Crystal	Space group	Theory	Remark	Predicted smallest valence-to-conduction band separation at the same k-point [eV]
NaSbOS	P4/nmm	ML-DFT-HSE06	-	1.2
K₂PdUO₆ (potassium palladium uranium oxide)	P1̄	ML-DFT-HSE06	-	2.4
LiSi₂₃O₄₈	P1	ML-DFT-HSE06	-	2.0
CsHgSb (cesium mercury antimonide)	I4/mmm	ML-DFT-r2SCAN	-	0.8
TaBr₂Cl₂	Immm	ML-r²SCAN+rVV10	-	1.6
Na₂Zn₂S₃ (sodium zinc sulfide)	P4₂/nmc	ML-DFT-HSE06	-	3.1
SnSe2O6	P42/mnm	ML-r²SCANh	-	4.4
LiMgPS₄	I4̄	ML-DFT-r2SCAN	-	3.4
ThBrCl3	C2/m	ML-DFT-HSE06	-	5.1
BiCd₄O(AlO₃)₃	Cm	ML-DFT-r2SCAN	-	2.4
NaBAs₂O₇	C2	ML-DFT-HSE06	-	5.7
CsMgTeF	I4̄	ML-DFT-HSE06	-	3.8
O₂₀H₁₆P₂	P2₁	ML-DFT-HSE06	-	5.2
Ti(TaO3)4	P21/c	ML-DFT-HSE06	-	4.2
Nd₃S₂Cl₅	P2₁/c	ML-DFT-HSE06	4f levels left out	4.2
CaAs₂O₄	C2/m	ML-HSEsol	-	4.9
LaAgGe₂Se₆	C2/c	ML-DFT-HSE06	-	1.8
Sr₆Ca₃Mg₃Te₄S₈	P1̄	ML-r²SCAN+rVV10	-	2.5
Cs₃PaF₈ (cesium protactinium fluoride)	I4/mmm	ML-DFT-r2SCAN	-	4.9
Mg₂Be₂TeS₃	Pmn2₁	ML-DFT-HSE06	-	3.7
KYAs2O7	P21/c	ML-DFT-HSE06	-	5.9
AlFTe	P2₁2₁2₁	ML-r²SCAN+rVV10	-	2.4
Cs2HgClF3	Immm	ML-r²SCAN+rVV10	-	3.5
Ge₂SeTe	Pmc2₁	ML-DFT-HSE06	-	0.8
BeAl4As4Te	R3m	ML-DFT-HSE06	-	2.4
ScCo₃O₆ (scandium cobalt oxide)	R3	ML-PBE0	-	4.2
RbPdF₄ (rubidium palladium fluoride)	P2₁/c	ML-DFT-HSE06	-	2.7
C₁₆H₂₄Cl₆N₂Pt	P1̄	ML-DFT-HSE06	-	3.2
Cs₃Bi₃Se₄S₂	P31c	ML-r²SCAN+rVV10	-	1.3
Cs₃AgF₄ (cesium silver fluoride)	R3̄c	ML-DFT-HSE06	-	5.0
Ho2Am3FeO9	I4/mcm	ML-DFT-HSE06	4f levels left out	2.2
CsGeTiBr₆	C2	ML-r²SCAN+U+rVV10	-	1.7